{"compound": "amorphous S6Se62Ta32", "method": "ML-r2SCAN+rVV10", "remark": "a learned potential made the glass", "elastic modulus (E) [GPa]": 41}
{"compound": "monoclinic Sr4Ti3MoO12", "space_group": "C2/m", "method": "ML-HSE06", "clamped-ion dielectric permittivity ε(∞)": 5.6}